Estimates, from a fitted model

For each compound: ML-estimated hardness [GPa]; ML-estimated shear modulus [gigapascals]; ML-estimated average volume per atom [Å^3]; ML-estimated melting temperature [K]; ML-estimated maximum zone-centre phonon frequency [cm-1]
Ca3Zr8TlC7, 9 80 16.71 2200 593
HfZrErVS, 5.3 50 19.92 1800 349
Li2CdSi, 3.0 29 16.79 1000 391
Fe6Mo6C, 11 110 12.67 1800 492
BaSm2Sn2, 2.5 25 33.8 1700 150
Pt2TiB4, 14 110 9.93 1900 839
Ta0.7V0.3Ru, 5.6 80 15.18 2200 222
ZnCuTe4, 2.0 20 27.0 900 188